Estimates for ideal, clean interfaces

Calculations on Fd-3m HfMo2(111) on a P6_3/mmc Mg(10-10) substrate with surrogate r2SCAN+rVV10 yield a work of separation of 3.43 J/m².

With surrogate r2SCAN+rVV10, we obtain for I-4 ZnIn2Se4(100) on a Fd-3m ZnAl2O4(100) substrate a work of separation of 1.32 J/m².

Calculations on the interface between Ni(001) and CdF2(111) with surrogate r2SCAN+rVV10 (remark: this method failed a lab check: a work of adhesion's change between two substrates) yield a work of separation of 1.05 J/m².

With surrogate r2SCAN+rVV10, we obtain for R-3m RbLuSe2(0001) on a P-3m1 CaMg2N2(0001) substrate a work of separation of 0.19 J/m².

Calculations on R-3 ZnTiO3(10-14) on an I4/mmm Sr3Ti2O7(001) substrate with surrogate r2SCAN+rVV10 yield a work of separation of 1.12 J/m².

With surrogate r2SCAN+rVV10, we obtain for the interface between Al(111) and LaGaO3(010) (remark: this method failed a lab check: a work of adhesion's change between two substrates) a work of separation of 2.33 J/m².

With surrogate r2SCAN+rVV10, we obtain for Fm-3m DyH2(111) on a Fm-3m ErSb(100) substrate a work of separation of 1.34 J/m².

Calculations on I4/mmm In(001) on an Im-3m Ir3Ge7(110) substrate with surrogate r2SCAN+rVV10 yield a work of separation of 1.78 J/m².

With surrogate r2SCAN+rVV10, we obtain for I4_1/amd Mo2N(100) on a P4/mbm Ta3B2(100) substrate a work of separation of 4.41 J/m².

Calculations on F-43m CdSe(110) on an I4/mmm Pr2O2Te(103) substrate with surrogate r2SCAN+rVV10 yield a work of separation of 0.63 J/m².

With surrogate r2SCAN+rVV10, we obtain for the interface between In(101) and MgF2(101) (remark: this method failed a lab check: a work of adhesion's change between two substrates) a work of separation of 0.29 J/m².

With surrogate r2SCAN+rVV10, we obtain for Fm-3m VN(100) on Pmmn Ag3Sn(100) a work of separation of 1.1 J/m².